Formula  Space group  Case  Functional  Remark  Result
Zr2MgIn  Fm-3m  (111) surface  ML-PBEsol  -  work function φ 3.7 eV
Ti3OI  Imm2  -  ML-r2SCAN  -  bulk modulus K 55 GPa
GaAsSb (Sb content 6.25%)/Ge heterojunction grown on GaP(110)  -  -  ML-HSE06 + SOC  this method failed a lab check  CBM of Ge relative to GaAs₀.₉₃₇₅Sb₀.₀₆₂₅ -0.2 eV
cubic WZrCu₆S₈  F4̄3m, cubic  V_{S} defect, in the growth that favours it most  ML-r2SCAN+rVV10 with HSE06 band edges  further charges may be stable  formation energy ΔE_f with the Fermi level at the center of the bandgap 3.0 eV
GdB12H12  Cc  -  ML-r2SCAN  -  estimated band gap E_g 0.4 eV
rhombohedral Bi(011̄2)/orthorhombic Sb₂S₃(100) contact  -  -  ML-r2SCAN+rVV10 with HSE06 band edges  this method failed a lab check  Schottky barrier height for electrons 0.3 eV
tetragonal PdNi₁₂Fe₃ (1 0 2) surface  P4/mmm, tetragonal  -  ML-RPBE  -  DFT-RPBE adsorption energy E_ads of O -0.1 eV
Ba₀.₅Pb₀.₅ZrO₃/Sr₀.₅Pb₀.₅HfO₃ heterojunction grown on Ba₀.₅Pb₀.₅Hf₀.₇₅Ge₀.₂₅O₃(001)  -  -  an ML model of a dielectric-dependent hybrid + SOC  this method failed a lab check  VBM of Ba₀.₅Pb₀.₅ZrO₃ relative to Sr₀.₅Pb₀.₅HfO₃ -0.2 eV
orthorhombic BiNaGeO₄  Pbcm, orthorhombic  -  ML-r2SCAN+rVV10, without spin-orbit coupling, averaged at 300 K, over all directions  -  direction-averaged hole mass 2.3 m_0
Au2O3  Fdd2  F on O's site  ML-HSE06  further charges may be stable  (+1/0) defect level above the top of the valence band 1.5 eV
monoclinic Mo₃Ca₂O₈  C2/m, monoclinic  -  ML-r2SCANh  without LO-TO splitting  highest Γ-point phonon frequency 696 cm⁻¹
orthorhombic C₅H₁₆Cl₂O₉P₂Zn  Pmm2, orthorhombic  migration of the oxygen vacancy, ion charge: -2, path: the easiest  ML-HSE06 on a learned potential's paths  -  barrier height for migration 0.9 eV
Ag3CuS2  I41/a  (213) surface, from the bulk band edges  ML-r2SCAN  -  ionization potential (IP) 5.6 eV
film of tetragonal ZrSiSe(001) on hexagonal SrAg₅(0001)  -  -  ML-r2SCAN+rVV10  this method failed a lab check  interfacial work of separation 1.1 J m⁻²
amorphous Si65La19Ta16 oxide  -  -  ML-r2SCAN  a learned potential made the glass  per-atom formation energy -3.1 eV atom⁻¹
monoclinic Mn₂Sc₂Si₂C  C2/m, monoclinic  -  ML-r2SCAN  -  bulk modulus K 116 GPa
Sr2Zn15Al2  R-3m  -  ML-r2SCAN  -  ω_p 4.3 eV
KCu4O2S  P4/mmm  (101) surface  ML-PBEsol  -  surface formation energy 0.4 J m⁻²
hexagonal BaNiO₃(101̄0)/cubic GaN(110) heterostructure, fit 3  -  -  ML-r2SCAN+rVV10 with HSE06 band edges  -  VBM of BaNiO₃ relative to GaN -1.4 eV
GaAsP (P content 75%)/In₀.₂₅Al₀.₇₅As₀.₇₅P₀.₂₅ heterojunction grown on GaAs(110)  -  -  ML-HSE06 + SOC  this method failed a lab check  VBM of GaAs₀.₂₅P₀.₇₅ relative to In₀.₂₅Al₀.₇₅As₀.₇₅P₀.₂₅ 0.2 eV
triclinic AgTe₂F₉  P1̄, triclinic  -  ML-r2SCAN  without LO-TO splitting  highest Γ-point phonon frequency 604 cm⁻¹
trigonal LaF₃  P3̄m1, trigonal  -  ML-r2SCAN  -  optical dielectric constant calculated with r2SCAN 2.8
Fe4NiPt3  Pmm2  -  ML-r2SCAN  -  estimated band gap E_g 0.0 eV
rhombohedral Al₂Mg₃Se₆  R3̄m, rhombohedral  -  ML-r2SCAN  -  shear modulus 19 GPa